## Ge$_3$CoAl$_2$Zn$_3$ (space group P$\bar{6}$2m)
ML-r2SCAN results
estimated bandgap energy: 0.00 eV

## Co4SbTe3 (space group P63/mmc)
ML-r2SCAN results
bulk modulus: 91 GPa